Estimates, from a fitted model

Columns: ML-estimated band-gap energy [eV]; ML-estimated Debye temperature θ_D [kelvin]; ML-estimated formation enthalpy per atom [eV/atom]; ML-estimated nanoindentation hardness [gigapascals]; ML-estimated highest optical phonon frequency [cm⁻¹]
cubic Al0.85Ga0.15Sb0.2As0.8 (space group F-43m) 1.77, 350, -0.49, 5.4, 385
Ba3FeTa2O9 2.17, 390, -3.11, 9, 797
Zn2InAgSe4 1.42, 220, -0.64, 1.6, 225
Ta2SiO4 1.35, 450, -2.63, 17, 917
cubic Pb0.87Ag0.13Se (space group Fm-3m) 0.32, 160, -0.45, 0.76, 125
Cs2AgBi0.25Gd0.75Br6 2.93, 130, -1.70, 0.79, 189
monoclinic AgBiMo1.18S0.82O8 (space group C2/m) 2.75, 270, -1.50, 2.8, 1132
Cs2AgBiBr0.7I5.3 1.95, 120, -1.00, 0.69, 152
BaYSiH 0.65, 280, -0.67, 3.5, 850
CoHf2(ON)2 1.89, 400, -2.22, 14, 773
AsRuSe 0.99, 430, -0.49, 9, 340
Cd3Se2MoO10 3.97, 270, -1.41, 3.0, 892
CsNdAs4O12 4.50, 340, -1.96, 5.0, 968
Na4CdAs2 1.17, 230, -0.48, 1.7, 265
ZnW0.1Mo0.9O4 3.62, 360, -1.96, 4.9, 937
MoO4Zr 1.34, 580, -2.86, 12, 751
Li5InSe4 2.90, 270, -1.24, 1.6, 378
Ir0.4914Sr0.4186Se2 1.00, 200, -0.79, 2.4, 245
cubic GaNb4O8 (space group F-43m) 0.38, 490, -2.57, 12, 779
CuZrH2O4 3.01, 480, -2.02, 6.6, 2357
H2Hf6O13 5.35, 440, -3.43, 11, 1486
Dy(TlS)3 1.65, 150, -1.05, 0.9, 277
Ga6Se10In 2.37, 230, -0.78, 3.5, 299
Al1.02In1.96Ga1.02P3.3As0.7 2.07, 350, -0.48, 5.7, 421
CsK2Sb0.96P0.04 1.07, 150, -0.53, 0.63, 126
Cs6PS4.98O0.02Br 3.07, 130, -1.40, 0.8, 544
I16H8Cl2N2O2 1.39, 120, -0.13, 0.9, 1780
Cs3GaO3 3.90, 180, -1.82, 2.0, 613
Er3WO6F3 3.97, 380, -3.56, 7.2, 876
Pb2.63Sn0.37O4 2.51, 200, -1.23, 2.9, 626
LiPS2 2.25, 300, -0.77, 1.6, 548
Sr2B6O11 6.98, 510, -2.93, 6.6, 1548